Estimates, from a fitted model

For each compound: ML-estimated atomic volume Ω [Å³ per atom]; ML-estimated linear thermal expansion coefficient [ppm/K]; ML-estimated bulk modulus [GPa]; ML-estimated formation enthalpy [eV per atom]; ML-estimated Young's modulus [GPa]
Ce2I3N 33.1 17.8 27.8 -1.86 38.1
Cs2CaBe2F8 16.57 24.4 31.8 -3.60 41.6
O5H2Br4F2 16.61 38.2 13.2 -0.34 18.8
hexagonal ErCr4.8Mo1.2Si6 (P6/mmm) 13.61 10.4 162 -0.41 286
Li3ErNb9CoO27 11.53 9.1 142 -2.82 160
Mg4SiH6 11.40 17.1 49.4 -0.24 88
NaNd2MnO6 12.30 13.2 123 -2.87 144
orthorhombic HfCoSi (Pnma) 14.50 8.9 180 -0.86 268